Surrogate-model predictions

{"formula": "Pnma TiB(210)/Fm-3m CaTe(100)", "xc": "ML-r²SCAN+rVV10", "remark": "this method failed a lab check: work of separation", "work of separation W_sep [J/m2]": 1.3}
{"formula": "Pm-3m MgAg(110)/I41/amd HfSiO4(101)", "xc": "ML-r²SCAN+rVV10", "remark": "this method failed a lab check: work of separation", "work of separation W_sep [J/m2]": 1.7}
{"formula": "Im-3m Fe(110)/I4/mcm Co2B(101)", "xc": "ML-r²SCAN+rVV10", "work of separation W_sep [J/m2]": 4.3}
{"formula": "Fm-3m Cu(111)/P6/mmm YCu5(0001)", "xc": "ML-r²SCAN+rVV10", "work of separation W_sep [J/m2]": 3.5}
{"formula": "P63/mcm Zr5Si3(10-10)/Fm-3m CaS(100)", "xc": "ML-r²SCAN+rVV10", "remark": "this method failed a lab check: work of separation", "work of separation W_sep [J/m2]": 1.3}
{"formula": "TiAl(101) on W-ended W2B(001) (CuAl2 structure)", "xc": "ML-r²SCAN+rVV10", "remark": "this method has passed no lab check, and failed one on pairs that react", "work of separation W_sep [J/m2]": 5}
{"formula": "Fm-3m Yb(111)/P21/c MoO2(10-1)", "xc": "ML-r²SCAN+rVV10", "work of separation W_sep [J/m2]": 2.6}
{"formula": "Pnma HfSi(001) on Pm-3m Ba3SnO(111)", "xc": "ML-r²SCAN+rVV10", "work of separation W_sep [J/m2]": 1.9}
{"formula": "P-31c Ti6O(0001)/Pm-3m TmAu(111)", "xc": "ML-r²SCAN+rVV10", "work of separation W_sep [J/m2]": 3.3}
{"formula": "P63/mmc TiSe(10-10)/I41/amd MoB(001)", "xc": "ML-r²SCAN+rVV10", "work of separation W_sep [J/m2]": 2.3}
{"formula": "Pnma TiSi(001) on P21/m V2O5(001)", "xc": "ML-r²SCAN+rVV10", "remark": "this method failed a lab check: work of separation", "work of separation W_sep [J/m2]": 2.5}
{"formula": "Pnma SrNbO3(010)/F-43m TiCoSb(100)", "xc": "ML-r²SCAN+rVV10", "remark": "this method failed a lab check: work of separation", "work of separation W_sep [J/m2]": 2.2}
{"formula": "Fd-3m HfMo2(111)/R-3m Bi2Te3(0001)", "xc": "ML-r²SCAN+rVV10", "remark": "this method failed a lab check: work of separation", "work of separation W_sep [J/m2]": 2.2}
{"formula": "P6/mmm MgB2(10-11)/Pnma YF3(010)", "xc": "ML-r²SCAN+rVV10", "remark": "this method failed a lab check: work of separation", "work of separation W_sep [J/m2]": 0.8}
{"formula": "P63mc ZnO(11-20)/Immm CsS(011)", "xc": "ML-r²SCAN+rVV10", "work of separation W_sep [J/m2]": 0.6}
{"formula": "P21/c ZrO2(110)/Cmcm DyCl3(021)", "xc": "ML-r²SCAN+rVV10", "work of separation W_sep [J/m2]": 0.6}
{"formula": "Fd-3m C(100)/I4/mmm Tb2O2Te(103)", "xc": "ML-r²SCAN+rVV10", "work of separation W_sep [J/m2]": 1.8}
{"formula": "Al3Sc(111) on MoN(10−11) (δ-MoN structure)", "xc": "ML-r²SCAN+rVV10", "remark": "this method has passed no lab check, and failed one on pairs that react", "work of separation W_sep [J/m2]": 3.4}
{"formula": "Ca(111) on MgF2(101) (rutile structure)", "xc": "ML-r²SCAN+rVV10", "remark": "this method failed a lab check: a work of adhesion's change between two substrates", "work of separation W_sep [J/m2]": 0.7}
{"formula": "P4/mmm FePd(101)/R-3c LaAlO3(0001)", "xc": "ML-r²SCAN+rVV10", "remark": "this method failed a lab check: work of separation", "work of separation W_sep [J/m2]": 1.1}
{"formula": "P-6m2 WC(11-20)/Im-3m W(110)", "xc": "ML-r²SCAN+rVV10", "work of separation W_sep [J/m2]": 5.6}
{"formula": "P-6m2 ZrTe(10-10)/Fddd TiSi2(111)", "xc": "ML-r²SCAN+rVV10", "work of separation W_sep [J/m2]": 0.7}
{"formula": "F-43m AlSb(111)B on P-3m1 MgI2(0001)", "xc": "ML-r²SCAN+rVV10", "work of separation W_sep [J/m2]": 0.2}
{"formula": "Fm-3m KF(100) on Cmcm Al2TiO5(010)", "xc": "ML-r²SCAN+rVV10", "work of separation W_sep [J/m2]": 0.9}